# ML estimates for real and hypothetical materials

When the InTaO$_4$(010)–Fe(110) interface is calculated with ML-r2SCAN+rVV10 (remark: this method failed a lab check), the work of separation is 1.98 J/m².
We ran ML-r2SCAN+rVV10 on the YF$_3$(010)–Ru(0001) interface (remark: this method failed a lab check) and found that its work of separation is 0.53 J/m².
We ran ML-r2SCAN+rVV10 on the TiAl-terminated Ti$_3$AlC(001)–Mo(110) interface (remark: this method failed a lab check) and found that its work of separation is 3.86 J/m².
When the SrMoO$_3$(110)–Co(0001) interface is calculated with ML-r2SCAN+rVV10 (remark: this method failed a lab check), the work of separation is 2.08 J/m².
We ran ML-r2SCAN+rVV10 on Cr(110) on Ni2Si(210) (Co2Si structure) (remark: this method failed a lab check) and found that its work of separation is 4.24 J/m².
When the NbB(010)–Nb(110) interface is calculated with ML-r2SCAN+rVV10 (remark: this method failed a lab check), the work of separation is 4.59 J/m².
When the N-terminated MoN(11−20)–Ba(110) interface is calculated with ML-r2SCAN+rVV10 (remark: this method failed a lab check), the work of separation is 1.81 J/m².
When the ZnAl$_2$O$_4$(001)–Au(001) interface is calculated with ML-r2SCAN+rVV10 (remark: this method failed a lab check), the work of separation is 0.80 J/m².
We ran ML-r2SCAN+rVV10 on the YF$_3$(001)–AgMg(110) interface (remark: this method failed a lab check) and found that its work of separation is 0.86 J/m².
We ran ML-r2SCAN+rVV10 on the YB-terminated YB$_2$(11−21)–Rh(001) interface (remark: this method failed a lab check) and found that its work of separation is 4.63 J/m².
When the Pb-terminated PbTiO$_3$(100)–Ga(010) interface is calculated with ML-r2SCAN+rVV10 (remark: this method failed a lab check), the work of separation is 0.58 J/m².
We ran ML-r2SCAN+rVV10 on Cu(111) on Ti-ended CaTiO3(010) (orthorhombic perovskite structure) (remark: this method failed a lab check) and found that its work of separation is 1.09 J/m².
We ran ML-r2SCAN+rVV10 on the V-terminated VB$_2$(0001)–TiN(001) interface (remark: this method failed a lab check) and found that its work of separation is 3.24 J/m².
When the TaN-terminated ε-TaN-type TaN(0001)–Rh(001) interface is calculated with ML-r2SCAN+rVV10 (remark: this method failed a lab check), the work of separation is 3.33 J/m².
We ran ML-r2SCAN+rVV10 on the tetragonal zirconia-type HfO$_2$(001)–Re(0001) interface (remark: this method failed a lab check) and found that its work of separation is 1.56 J/m².
We ran ML-r2SCAN+rVV10 on the Ni$_2$Si(100)–Ti(0001) interface (remark: this method failed a lab check) and found that its work of separation is 4.74 J/m².